Machine-learning estimates, not calculations

crystal; system; method; activation energy for migration [eV]
GeO2; Cu_i [0], α-quartz; estimated r2SCAN; 0.27